Rough figures, taken from calculations and perturbed at random

theta-Al2O3 (space group C2/m), F substituting for O with N at a site normally held by O as its nearest neighbour | approximate HSE06 | binding energy (positive if they attract) (Fermi level at mid-gap): 1.01 eV
2H-MoS2 (space group P63/mmc), Mo monovacancy immediately neighbouring the F_S substitutional defect | approximate HSE06 | binding energy (positive if they attract) (F_S(+1) + v_Mo(-1) → F_S–v_Mo(0)): 1.88 eV
wurtzite GaN (space group P63mc), C_Ga-V_Ga pair | approximate HSE06 | binding energy when E_F lies at the conduction band's bottom: 1.98 eV
monoclinic ZrO2, substitutional Mg on the Zr site immediately neighbouring the Ta-on-Zr substitution | approximate HSE06 | binding energy (positive if they attract) (Mg_Zr(-2) + Ta_Zr(+1) → Mg_Zr–Ta_Zr(-1)): 0.99 eV
4H-SiC, Sc_Si-F_i complex | approximate HSE06 | binding energy for E_F pinned at mid-gap: -0.21 eV
wurtzite AlN, nearest-neighbor pair of an extra, interstitial H atom and substitutional Sc on the Al sublattice | approximate HSE06 | binding energy for E_F pinned at the valence band's top: 0.7 eV
bixbyite In2O3, Si_In substitution beside silicon substituting for indium | approximate HSE06 | Fermi-level-dependent binding energy at the host's own trapped hole's level: 0.68 eV
zincite (ZnO), Na_Zn-S_O pair | approximate HSE06 (remark: a level of Na_Zn may be missing; the host may rearrange around S_O(+2)) | binding energy (positive if they attract) (Na_Zn(-1) + S_O(+2) + 2 h⁺ → Na_Zn–S_O(+3)): 3.04 eV
hafnon, HfSiO4, O vacancy immediately neighbouring a single Ti atom replacing Hf | approximate HSE06 | binding energy associated with Ti_Hf(-1) + v_O(0) → Ti_Hf–v_O(-1): 0.5 eV
diamond cubic Si, Au_Si-Sn_Si complex | approximate HSE06 | binding energy (positive if they attract) (Au_Si(+1) + Sn_Si(0) → Au_Si–Sn_Si(+1)): -0.21 eV